Predictions of a model fitted to DFT for known or invented materials:

[ML-r2SCAN] Zn3BaSb3 (Pm-3n, cubic): reflectance (650 nm) = 34 %